Estimates for ideal, clean interfaces

According to ML-estimated r²SCAN+rVV10, the tetragonal thallium indium diselenide (110)/cubic ceria(111) interface has an interface separation energy of 0.62 J m⁻².
According to ML-estimated r²SCAN+rVV10, P42/mnm CrO2(110) on Pbcm CaNb2O4(100) (remark: this method failed a lab check: work of separation) has an interface separation energy of 2.54 J m⁻².
At the ML-estimated r²SCAN+rVV10 level, P42/mmc PtS(101) on Fd-3m Y2Ti2O7(100) shows an interface separation energy of 1.3 J m⁻².
At the ML-estimated r²SCAN+rVV10 level, the cubic iridium(111)/orthorhombic distrontium germanide (010) interface (remark: this method failed a lab check: work of separation) shows an interface separation energy of 3.1 J m⁻².
According to ML-estimated r²SCAN+rVV10, the hexagonal tungsten diboride (0001)/orthorhombic lithium triborate (100) interface (remark: this method failed a lab check: work of separation) has an interface separation energy of 1.32 J m⁻².
At the ML-estimated r²SCAN+rVV10 level, the cubic lanthanum stannate (100)/tetragonal Sr4As2O(001) interface shows an interface separation energy of 2.36 J m⁻².
According to ML-estimated r²SCAN+rVV10, the cubic YbIn(111)/cubic gold(111) interface has an interface separation energy of 2.54 J m⁻².
At the ML-estimated r²SCAN+rVV10 level, the orthorhombic LaRh(010)/rhombohedral Ba3Nb2O8(01-12) interface (remark: this method failed a lab check: work of separation) shows an interface separation energy of 0.84 J m⁻².
At the ML-estimated r²SCAN+rVV10 level, the cubic platinum(100)/tetragonal indium bismuthide (102) interface shows an interface separation energy of 2.85 J m⁻².
According to ML-estimated r²SCAN+rVV10, Cmcm Y3Ge4(001) on P21/c MoO2(10-1) has an interface separation energy of 1.79 J m⁻².
At the ML-estimated r²SCAN+rVV10 level, the cubic YPo(100)/rhombohedral yttrium oxyfluoride (0001) interface (remark: this method failed a lab check: work of separation) shows an interface separation energy of 0.45 J m⁻².
According to ML-estimated r²SCAN+rVV10, the orthorhombic CaNb2O4(100)/cubic thallium bromide (110) interface has an interface separation energy of 0.76 J m⁻².